Rough figures, taken from calculations and perturbed at random

[approximate HSE06] polar orthorhombic HfO2, 1NN complex of the Ti-on-Hf substitution with one C atom in place of a host O atom (remark: the host may rearrange around C_O–Ti_Hf(+6); C_O–Ti_Hf(+6) may not be converged; the host may rearrange around C_O(+6); C_O(+6) may not be converged): charge-conserving binding energy for C_O(+6) + Ti_Hf(0) → C_O–Ti_Hf(+6) = 0.24 eV
[approximate r2SCAN] SiC, +3 state of interstitial La, 3C: long-range migration barrier (in all three dimensions) = 3.23 eV